ML estimates for known or invented materials:

Ag₂LiAsSe₄ (space group Pmn2₁) by ML-DFT (r2SCAN) (remark: without LO-TO splitting) => highest zone-center phonon 332 cm-1
Cs2NaZrCl6 (space group Fm-3m) by ML-r²SCAN+rVV10 (remark: without LO-TO splitting) => highest zone-center phonon 302 cm-1
Mg₂Zr₃Fe₂MoO₁₄ (space group P4̄2m) by ML-DFT (r2SCAN) (remark: without LO-TO splitting) => highest zone-center phonon 816 cm-1
Ba2MgWO6 (space group C2/m) by ML-r²SCANh (remark: without LO-TO splitting) => highest zone-center phonon 837 cm-1
Rb₂PbGeO₄ (space group Pmmn) by ML-DFT (r2SCAN) (remark: without LO-TO splitting) => highest zone-center phonon 789 cm-1
AgFeSO₃F₃ (space group R3̄) by ML-r²SCAN+rVV10 (remark: without LO-TO splitting) => highest zone-center phonon 1093 cm-1
Ca2TiO4 (space group Pmc21) by ML-DFT (r2SCAN) (remark: without LO-TO splitting) => highest zone-center phonon 747 cm-1
MnTeS₂ (space group P6₂22) by ML-r²SCAN+rVV10 (remark: without LO-TO splitting) => highest zone-center phonon 341 cm-1